Properties predicted by machine learning for real and hypothetical materials (not calculations):

## CuGaSr₄Se₈ in F4̄3m, cubic
ML-r²SCAN results
bulk over shear modulus: 2.78

## La3Ru4Au2 in C2/m
ML-r²SCAN results
bulk over shear modulus: 3.49

## Sb₂InSe in Cmcm, orthorhombic
ML-r2SCAN+rVV10 results
bulk over shear modulus: 2.28

## Li₆ZnCo₂Sn₃ in Imm2, orthorhombic
ML-r²SCAN results
bulk over shear modulus: 1.41

## RbBeF3 in P212121
ML-r²SCAN results
bulk over shear modulus: 1.88

## Zr6Zn8SnIr2Au3 in Pmm2
ML-r²SCAN results
bulk over shear modulus: 2.49

## Ti₂RuSe₄ in C2/m, monoclinic
ML-r²SCAN results
bulk over shear modulus: 1.64

## La₂MgCd₂ in P4/mbm, tetragonal
ML-r²SCAN results
bulk over shear modulus: 2.49